# Surrogate-model predictions for known or invented materials

At the ML-DFT-r2SCAN level, a Ti$_{3}$Ga gate on a-HfO$_{2}$ (remark: a learned potential made the glass; this method failed a lab check) shows a Φ$_{m}$,eff of 3.6 eV.